Estimates, from a fitted model

# ML-estimated energy gap [eV]
Bi0.94Dy0.06SbO4, 3.23
ZnGa0.56Cr0.44O2, 2.91
NaSc(BrO3)4 (space group P-1), 5.00
CaBaGeO4, 5.29
CoTl2Br3Cl, 2.80
SnBaK2S4, 3.30
Mn4As2Cl3, 2.19
Al2Li2Fe2O7, 2.34
cubic Al0.21In0.79P (space group F-43m, No. 216), 1.92
MgLiO2, 4.49
RbP3Se2O12, 4.82
AsSe0.96Te0.04I, 1.70
Si0.026Ge0.966Sn0.0048Pb0.0032, 0.65
CuAlS1.46Se0.54, 3.19
Cs0.8Rb0.2SbS6, 2.28
SPb4Br6, 2.76
SnRb2Br3I3, 1.62
orthorhombic Y3Si5P9O (space group Pbcm, No. 57), 1.26
Ca0.99Nd0.02AgSb, 0.66
Li2Te4ZnGe, 1.00
Fe3GdTeO9, 2.00
ZnH4C4SO4, 3.83
CdCu2Sn0.97Ge0.03Se4, 0.95
Bi2Se2.7S0.3, 0.42
AuNiAlSe4, 0.80
ClBiO0.1S0.9, 1.91
Rh0.67S1.3O0.7, 1.36
NaAlS0.1Se1.9, 3.37
HgSnS3, 1.82
Ag3TaS4, 2.61
FeO3Rh, 1.35
Pd2TlBr5, 1.68